* HfPd3Au [C2/c, #15]: ML-r2SCAN DOS at the Fermi level 0.398 per eV per atom
* Ca2MoC3 [C2/c, #15]: ML-r2SCAN DOS at the Fermi level 0.263 per eV per atom
* Y3Se2 [I4/mmm, #139]: ML-r2SCAN+rVV10 DOS at the Fermi level 0.473 per eV per atom
* Ca3Ag3Ga [C2/m, #12]: ML-r2SCAN DOS at the Fermi level 0.589 per eV per atom
* PtAsTe4 [P2/m, #10]: ML-r2SCAN+rVV10 DOS at the Fermi level 0.427 per eV per atom
* As12IrGe3 [P4/mmm, #123]: ML-r2SCAN DOS at the Fermi level 0.274 per eV per atom
* Cr5Co5CuPd [C2, #5]: ML-r2SCAN DOS at the Fermi level 0.694 per eV per atom
* Ca5In9Ga3Cu [C2]: ML-r2SCAN DOS at the Fermi level 0.351 per eV per atom
* Sm2ScCuO [P4/mmm, #123]: ML-r2SCAN DOS at the Fermi level 0.83 per eV per atom
* Bi2NdZn [Pmmm, #47]: ML-r2SCAN DOS at the Fermi level 0.362 per eV per atom
* CaMg14Mn [Amm2, #38]: ML-r2SCAN DOS at the Fermi level 0.422 per eV per atom
* Be3Co2SiB2Ir [P-62m]: ML-r2SCAN DOS at the Fermi level 0.247 per eV per atom
* BaZnIn [P63/mmc, #194]: ML-r2SCAN DOS at the Fermi level 0.558 per eV per atom
* Y6Ga3Co2Hg4 [R3m, #160]: ML-r2SCAN DOS at the Fermi level 0.531 per eV per atom
* TaNbMo2 [Fm-3m]: ML-r2SCAN DOS at the Fermi level 0.564 per eV per atom
* Ta5Ni [C2/m]: ML-r2SCAN DOS at the Fermi level 0.78 per eV per atom
* TaMo3N4 [Pm-3m]: ML-r2SCAN DOS at the Fermi level 0.501 per eV per atom
* ErHfZnSi2 [P4/nmm, #129]: ML-r2SCAN DOS at the Fermi level 0.363 per eV per atom
* Sr6GePd7Au [C2/c]: ML-r2SCAN DOS at the Fermi level 0.382 per eV per atom
* TiRhIrAl [F-43m, #216]: ML-r2SCAN DOS at the Fermi level 0.711 per eV per atom
* LaCa5Zn2 [Immm, #71]: ML-r2SCAN DOS at the Fermi level 0.81 per eV per atom
* NiPd6Tl [P4/mmm, #123]: ML-r2SCAN DOS at the Fermi level 0.93 per eV per atom
* Pt3NbAu2 [P-3m1]: ML-r2SCAN DOS at the Fermi level 0.561 per eV per atom
* Pd4Al3Si [R3, #146]: ML-r2SCAN DOS at the Fermi level 0.202 per eV per atom